Learned estimates of DFT results for real and hypothetical materials (not simulated directly)

When CaZnOS (P63mc) is calculated with ML-r2SCAN, the vibrational free energy at 50 K is 46.5 meV atom⁻¹.
When AuLa₃S₇Sn (No. 173) is calculated with ML-r2SCAN+rVV10, the estimated dE_g/d ln V is 0.34 eV.
When Co₂NiPPt (No. 123) is calculated with ML-r2SCAN, the cohesive energy including spin-orbit coupling is 4.75 eV per atom.
We ran ML-r2SCAN+U on Ba₂CoLuO₆ (No. 2) and found that its mean vibrational frequency is 290 cm-1.
We ran ML-r2SCAN+rVV10 on C₂F₆O₆Pb₂RaSe (No. 2) and found that its elastic modulus c11 is 64 GPa.
We ran ML-r2SCAN on CaLa₆P₅TiZn₅ (No. 10) and found that its optical dielectric constant (real part, 633 nm) is 4.1.
When Co₃Sc₂Zn (No. 194) is calculated with ML-r2SCAN, the interband ε2 at 1 eV is 41.9.
We ran ML-r2SCAN+rVV10 with HSE06 band edges on an Y vacancy (V_{Y}) in diyttrium triselenide (No. 70) (remark: further charges may be stable) and found that its (0/-1) charge transition level below the CBM is 1.46 eV.
When Li incorporated on the Zn sublattice (Li_{Zn}) in CaO₆Si₂Zn (No. 15) (growth conditions giving the lowest defect formation energy) is calculated with ML-r2SCAN with HSE06 band edges (remark: further charges may be stable), the energy of formation for net charge 0 with the electron chemical potential at the VBM is 1.78 eV.
We ran ML-r2SCAN on Zr3Pd12In (P4/mmm) and found that its lowest bulk plasmon energy is 9.7 eV.
When AsCu₃F₃O₄ (No. 1) is calculated with ML-r2SCAN, the vibrational free energy at 200 K is 47.6 meV atom⁻¹.
We ran ML-r2SCAN on Ba₂GaMn₂Si (No. 99) and found that its P-wave velocity VP is 3.18 km/s.